Surrogate-model predictions

Task: estimate the ML-r2SCAN+rVV10 result for Nb(100)/Ag3AsS3(11-20) (remark: this method failed a lab check: work of separation).
Answer: work of separation per unit area 3.59 J/m2

Q: What does ML-r2SCAN+rVV10 give for P4/mcc NbTe4(100) on Fm-3m Na2O(110) (remark: this method failed a lab check: work of separation)?
A: The work of separation per unit area is 0.55 J/m2.

Q: What does ML-r2SCAN+rVV10 give for Zr2InN(0001)/Ba2CaWO6(101) (remark: this method failed a lab check: work of separation)?
A: The work of separation per unit area is 0.78 J/m2.

Task: estimate the ML-r2SCAN+rVV10 result for P4/mmm TiAl(001) on P4/nmm CaHCl(001) (remark: this method failed a lab check: work of separation).
Answer: work of separation per unit area 0.53 J/m2

Task: estimate the ML-r2SCAN+rVV10 result for Fm-3m Pd(110) on P21/m Nb2Se3(10-1).
Answer: work of separation per unit area 1.76 J/m2

Q: What does ML-r2SCAN+rVV10 give for P4/mmm CoPt(100) on R-3m NaTlO2(10-14) (remark: this method failed a lab check: work of separation)?
A: The work of separation per unit area is 2.1 J/m2.

Task: estimate the ML-r2SCAN+rVV10 result for Pnma SrHfO3(010) on Fm-3m PbS(100).
Answer: work of separation per unit area 1.36 J/m2

Task: estimate the ML-r2SCAN+rVV10 result for Ti(0001) on LiCl(001) (remark: this method failed a lab check: a work of adhesion's change between two substrates).
Answer: interface separation energy 0.57 J/m2

Q: What does ML-r2SCAN+rVV10 give for Cu2O(110)/Ag3PO4(110)?
A: The work of separation per unit area is 1.75 J/m2.

Q: What does ML-r2SCAN+rVV10 give for CuAl2(110)/cubic ZrO2(111) (remark: this method failed a lab check: work of separation)?
A: The work of separation per unit area is 1.05 J/m2.

Q: What does ML-r2SCAN+rVV10 give for Fm-3m K2S(111) on Pnnm RuAs2(010)?
A: The work of separation per unit area is 0.3 J/m2.

Q: What does ML-r2SCAN+rVV10 give for hexagonal NbN(10-11)/Cu3Sn(021)?
A: The work of separation per unit area is 3.01 J/m2.

Q: What does ML-r2SCAN+rVV10 give for Pm-3m ScRh3(100) on P63/mcm Hf5Ge3(10-10)?
A: The work of separation per unit area is 5.57 J/m2.

Task: estimate the ML-r2SCAN+rVV10 result for YP(100)/TiN(100).
Answer: work of separation per unit area 0.98 J/m2

Task: estimate the ML-r2SCAN+rVV10 result for AlSb(111)B/RaF2(111).
Answer: work of separation per unit area 0.92 J/m2

Q: What does ML-r2SCAN+rVV10 give for Pnma PtSi(101) on C2/c SrAl4O7(110) (remark: this method failed a lab check: work of separation)?
A: The work of separation per unit area is 1.52 J/m2.